compound; symmetry; functional; result
SrPd6Te6; P-3m1; ML-DFT (r2SCAN); lowest plasma frequency 2.05 eV
BaSr₂Cu₂SnS₅; Cc; ML-DFT (r2SCAN); hole polaron mass 2.12 m_e